Calculated results with some random noise added

approximate HSE06 gives a vacancy of Ge next to interstitial H in zinc-blende SiGe in F-43m (an ordered alloy) (remark: v_Ge–H_i(-1) can rearrange into a lower defect; v_Ge–H_i(-2) can rearrange into a lower defect) a (1−/2−) thermodynamic transition level above the valence band edge of 0.71 eV. approximate HSE06 predicts that Ca on Hf's site next to N on O's site in monoclinic HfO2 in P21/c (remark: the host may rearrange around Ca_Hf–N_O(+5); Ca_Hf–N_O(+5) may not be converged; the host may rearrange around Ca_Hf–N_O(+4); Ca_Hf–N_O(+4) may not be converged) has a (5+/4+) thermodynamic transition level above the valence band edge of 0.56 eV. approximate HSE06 predicts that nitrogen incorporated on the oxygen sublattice neighboring beryllium incorporated on the gallium sublattice (N_O–Be_Ga) in monoclinic gallium(III) oxide has a (1−/2−) thermodynamic transition level above the valence band edge of 2.99 eV. approximate HSE06 gives interstitial hydrogen neighboring sodium incorporated on the copper sublattice (Hᵢ–Na_Cu) in copper(I) oxide (Cu₂O) in Pn3̄m, no. 224 (remark: Na_Cu–H_i(-1) is lower with its parts further apart) an acceptor ionization energy (0/1−) of 1.11 eV. approximate HSE06 predicts that zinc incorporated on the aluminum sublattice neighboring nitrogen incorporated on the oxygen sublattice (Zn_Al–N_O) in sapphire (aluminum oxide) has a (2+/0) thermodynamic transition level above the valence band edge of 2.1 eV. approximate HSE06 predicts that nitrogen incorporated on the oxygen sublattice neighboring fluorine incorporated on the oxygen sublattice (N_O–F_O) in zircon-type ZrSiO₄ has a (2+/1+) thermodynamic transition level above the valence band edge of 0.86 eV. approximate HSE06 predicts that Al on Ge's site next to Hf on Ge's site in alpha-quartz GeO2 in P3121 (remark: the host may rearrange around Al_Ge–Hf_Ge(+1)) has a (1+/0) thermodynamic transition level above the valence band edge of 0.66 eV. approximate HSE06 gives nitrogen incorporated on the oxygen sublattice neighboring hafnium incorporated on the silicon sublattice (N_O–Hf_Si) in alpha-quartz silica (remark: Hf_Si–N_O(+3) may not be converged) a (3+/2+) thermodynamic transition level above the valence band edge of 0.11 eV. approximate HSE06 predicts that scandium incorporated on the aluminum sublattice neighboring carbon incorporated on the nitrogen sublattice (Sc_Al–C_N) in aluminum nitride (AlN) has a (3+/0) thermodynamic transition level above the valence band edge of 0.44 eV. approximate HSE06 predicts that a vacancy of Hf next to interstitial H in HfZrO4 in Pc (an ordered alloy) has a (1−/3−) thermodynamic transition level above the valence band edge of 1.53 eV. approximate HSE06 predicts that aluminum incorporated on the scandium sublattice (Al_Sc) in cubic scandia in Ia3̄, no. 206 has a (1+/0) thermodynamic transition level above the valence band edge of 0.3 eV. approximate HSE06 predicts that Al on Si's site next to Al on Si's site in 4H-SiC in P63mc has an acceptor ionization energy (0/1−) of -0.02 eV. approximate HSE06 gives tantalum incorporated on the tungsten sublattice neighboring phosphorus incorporated on the selenium sublattice (Ta_W–P_Se) in 2H-tungsten diselenide a (1−/2−) thermodynamic transition level above the valence band edge of 0.78 eV. approximate HSE06 predicts that interstitial oxygen neighboring silicon incorporated on the lanthanum sublattice (Oᵢ–Si_La) in hexagonal lanthana in P3̄m1, no. 164 (remark: the host may rearrange around Si_La–O_i(-3)) has a (1−/3−) thermodynamic transition level above the valence band edge of 4.71 eV. approximate HSE06 gives a nitrogen vacancy defect neighboring magnesium incorporated on the silicon sublattice (Vac_N–Mg_Si) in beta-silicon nitride in P6₃/m, no. 176 a (2−/3−) thermodynamic transition level above the valence band edge of 5.14 eV. approximate HSE06 gives interstitial H next to interstitial O in InGaZnO4 in P2/m (an ordered alloy) a (1+/1−) thermodynamic transition level above the valence band edge of 1.7 eV. approximate HSE06 predicts that interstitial fluorine neighboring gallium at a substitutional site (Fᵢ–Ga_Ge) in germanium (Ge) has a (0/2−) thermodynamic transition level above the valence band edge of 0.67 eV. approximate HSE06 gives a sulfur vacancy defect neighboring oxygen incorporated on the sulfur sublattice (Vac_S–O_S) in molybdenite (molybdenum disulphide) in P6₃/mmc, no. 194 an acceptor ionization energy (0/1−) of 0.69 eV. approximate HSE06 gives Ga on Sn's site next to Ta on Sn's site in rutile SnO2 in P42/mnm a (1+/0) thermodynamic transition level above the valence band edge of 0.39 eV. approximate HSE06 predicts that aluminum incorporated on the titanium sublattice (Al_Ti) in rutile titanium dioxide (remark: sensitive to the host's soft mode) has a (1+/0) thermodynamic transition level above the valence band edge of 0.49 eV. approximate HSE06 predicts that gallium incorporated on the zirconium sublattice neighboring fluorine incorporated on the oxygen sublattice (Ga_Zr–F_O) in m-zirconium dioxide has a (0/2−) thermodynamic transition level above the valence band edge of 4.82 eV. approximate HSE06 predicts that magnesium incorporated on the indium sublattice (Mg_In) in bixbyite indium(III) oxide has an acceptor ionization energy (0/1−) of 0.57 eV.